1. YNi2Ge2 (space group Fddd): ML-r²SCAN interband ε2 (0.5 eV) 69